Approximate values from a learned model for known or invented materials:

| Crystal | Theory | Interface energy [J/m²] |
|---|---|---|
| Ca contact on GaP(100) | ML-DFT (r2SCAN) | -2.73 |
| Co contact on Si(110), with As segregation | ML-DFT (r2SCAN) | 0.67 |
| BaSi$_6$ contact on β-Ga$_2$O$_3$(010) | ML-DFT (r2SCAN) | -1.20 |
| NbO on InP(110) | ML-DFT (r2SCAN) | -0.30 |
| PdSb$_2$ contact on GaSb(100) | ML-DFT (r2SCAN) | 0.75 |
| Pd$_5$In$_3$ contact on GaSb(100) | ML-DFT (r2SCAN) | 0.48 |
| HfGe$_2$ contact on InGaP$_2$(110) | ML-DFT (r2SCAN) | 0.38 |
| VB contact on AlSb(001) | ML-DFT (r2SCAN) | 2.14 |
| ScNi$_2$ contact on In$_2$AsP(110) | ML-DFT (r2SCAN) | -0.03 |
| ScB12 on InGaAs2(110) | ML-DFT (r2SCAN) | 1.65 |
| MoN contact on Cd$_2$SeTe(001) | ML-DFT (r2SCAN) | -2.26 |
| RhTe contact on 4H-SiC(000$\bar{1}$) | ML-DFT (r2SCAN) | 0.76 |
| FeB4 on Si(111), with segregated Zn | ML-DFT (r2SCAN) | 1.25 |
| Ca contact on AlGaN$_2$(10$\bar{1}$0) | ML-DFT (r2SCAN) | -0.27 |
| Nb4N5 on Si(110) | ML-DFT (r2SCAN) | 1.40 |
| YGa$_6$ contact on AlGaAs$_2$(001) | ML-DFT (r2SCAN) | 0.10 |
| ZrNi2Si2 on β-Ga2O3(001) | ML-DFT (r2SCAN) | 0.25 |
| Zr$_5$Ge$_3$ contact on Si(111) | ML-DFT (r2SCAN) | 0.52 |
| HfGe on H-terminated diamond(001) | ML-DFT (r2SCAN) | 1.73 |
| Cu$_2$As contact on β-Ga$_2$O$_3$(001) | ML-DFT (r2SCAN) | 1.31 |
| Co$_2$Si contact on Si(111), with Li segregation | ML-DFT (r2SCAN) | 0.24 |
| NiGe contact on BP(110) | ML-DFT (r2SCAN) | 1.74 |
| LuB$_2$ contact on H-terminated diamond(100) | ML-DFT (r2SCAN) | 2.42 |
| V3Si on AlAs(001) | ML-DFT (r2SCAN) | 1.13 |
| NbAu$_2$ contact on InP(110) | ML-DFT (r2SCAN) | 0.97 |
| ScPt$_3$ contact on Ge(111) | ML-DFT (r2SCAN) | 0.37 |
| W$_5$Si$_3$ contact on β-Ga$_2$O$_3$($\bar{2}$01) | ML-DFT (r2SCAN) | 0.64 |
| ScPd2Ga on GaAs(001) | ML-DFT (r2SCAN) | 0.58 |
| ZrB2 on Ga2AsSb(001) | ML-DFT (r2SCAN) | 1.74 |
| LaTe contact on GaP(100) | ML-DFT (r2SCAN) | 0.33 |
| Sc$_5$Si$_3$ contact on Si(100), with Er segregation | ML-DFT (r2SCAN) | 0.51 |
| TiSi contact on AlAs(001) | ML-DFT (r2SCAN) | 1.09 |